# Surrogate-model predictions for real and hypothetical materials (not first-principles results)

When the (0 0 1) surface plane of monoclinic Se3 Si1 Tl2 (space group P2₁/m, no. 11) is calculated with ML-DFT (r2SCAN), the ionization energy is 4.87 eV.

When the (1 0 1) surface plane of tetragonal Mg1 O3 (space group P4̄2₁m, no. 113) is calculated with ML-r2SCAN+rVV10, the ionization energy is 5.61 eV.

When the (1 0 1) surface plane of tetragonal H4 Hg1 K2 Zn1 (space group I4̄2m, no. 121) is calculated with ML-DFT (r2SCAN), the ionization energy is 4.51 eV.

We ran ML-DFT (r2SCAN) on the (1̄ 1 1) surface plane of monoclinic Nd₂Ti₂O₇ (neodymium dititanate) (space group P2₁/c, no. 14) (remark: 4f levels left out) and found that its ionization energy is 6.36 eV.

When the (123̄0) surface plane of finnemanite (Pb₅As₃O₉Cl) is calculated with ML-DFT (r2SCAN), the ionization energy is 5.57 eV.

We ran ML-DFT (r2SCAN) on the (112̄0) surface plane of rhombohedral Mg2 Se1 Te1 (space group R3m, no. 160) and found that its ionization energy is 5.98 eV.

We ran ML-DFT (r2SCAN) on the (0 1 1) surface plane of orthorhombic Ag2 Se4 Sn1 Sr1 (space group C222₁, no. 20) and found that its ionization energy is 5.26 eV.

When the (1 0 0) surface plane of monoclinic Cd1 O4 Pb1 Sr1 (space group P2/m, no. 10) is calculated with ML-DFT (r2SCAN), the ionization energy is 5.35 eV.